Rough figures, taken from calculations and perturbed at random

With approximate r²SCAN, we obtain for diffusion of the Zr_Hf-V_Hf complex in HfO2 (P2_1/c, #14) (monoclinic, net charge -4) a migration energy along [0 0 1] of 3.69 eV.
With approximate r²SCAN, we obtain for diffusion of the S_O-V_O complex in TiO2 (P4_2/mnm, #136) (rutile, doubly positive) a migration barrier in the (0 0 1) plane of 1.41 eV.
With approximate r²SCAN, we obtain for Li diffusing interstitially in WSe2 (P6_3/mmc, #194) (bulk 2H, singly positive) a migration barrier in the (0 0 1) plane of 0.5 eV.
Calculations on Pd diffusing interstitially in BN (F-43m, #216) (zinc-blende, net charge 0) with approximate HSE06 yield a migration barrier for 3D diffusion of 1.73 eV.
With approximate HSE06, we obtain for Zn diffusing interstitially in BeO (P6_3mc, #186) (wurtzite, doubly positive) a migration barrier in the (0 0 1) plane of 1.07 eV.
Calculations on B diffusing interstitially in Si3N4 (P6_3/m, #176) (β-phase, singly positive) with approximate r²SCAN yield a migration energy along [0 0 1] of 1 eV.
With approximate r²SCAN, we obtain for Sb diffusing interstitially in La2O3 (P-3m1, #164) (hexagonal, singly negative) a migration barrier in the (0 0 1) plane of 0.31 eV.
With approximate HSE06, we obtain for diffusion of the P_Si-V_Si complex in SiC (P6_3mc, #186) (4H, doubly negative, unpaired electrons: 1) a migration barrier in the (0 0 1) plane of 3.81 eV.
Calculations on Br diffusing interstitially in Ga2O3 (C2/m, #12) (β-phase, singly positive) with approximate HSE06 yield a migration energy along [0 1 0] of 0.87 eV.
With approximate r²SCAN, we obtain for diffusion of the Pd_Ni-V_Ni complex in Ni (Fm-3m, #225) (fcc) a migration barrier for 3D diffusion of 1.31 eV.
With approximate r²SCAN, we obtain for diffusion of the Hf_Al-V_Al complex in Al2O3 (R-3c, #167) (corundum, doubly negative) a migration barrier in the (0 0 1) plane of 2.32 eV.
Calculations on diffusion of the Fe_B-V_B complex in BAs (F-43m, #216) (zinc-blende, triply negative, unpaired electrons: 1) with approximate r²SCAN (remark: If the spin changes on the way, to 3 unpaired electrons, the barrier in r2SCAN could be as low as 2.51 eV; In HSE06 the form with 3 unpaired electrons is 0.38 eV lower, and its own barrier is 2.86 eV; In r2SCAN, in the smaller cell, this record's own spin lies at only 2.30 eV at the highest saddle of the path with 3 unpaired electrons) yield a migration barrier for 3D diffusion of 3 eV.
Calculations on Mo diffusing interstitially in ZnS (F-43m, #216) (zinc-blende, net charge 0) with approximate r²SCAN (remark: At the highest saddle the closed shell isn't the lowest electronic state; If the spin changes on the way, to 4 unpaired electrons, the barrier in r2SCAN could be as low as 0.73 eV; If the spin changes on the way, to 4 unpaired electrons, the barrier in HSE06 could be as low as 0.77 eV; If the spin changes on the way, to 2 unpaired electrons, the barrier in r2SCAN in the smaller cell could be as low as 1.20 eV) yield a migration barrier for 3D diffusion of 1.98 eV.
Calculations on Al migration by the interstitial mechanism in CdTe (F-43m) (zinc-blende, charge +1) with approximate HSE06 yield a migration barrier for 3D diffusion of 0.95 eV.
With approximate r²SCAN, we obtain for In migration by the interstitial mechanism in SrTiO3 (I4/mcm) (tetragonal, charge +3) a migration barrier for 3D diffusion of 0.66 eV.
Calculations on Zr diffusing interstitially in GaP (F-43m, #216) (zinc-blende, net charge 0, unpaired electrons: 2) with approximate r²SCAN yield a migration barrier for 3D diffusion of 1.67 eV.
Calculations on diffusion of the B_Al-V_Al complex in AlN (P6_3mc, #186) (wurtzite, triply negative) with approximate HSE06 yield a migration barrier in the (0 0 1) plane of 1.79 eV.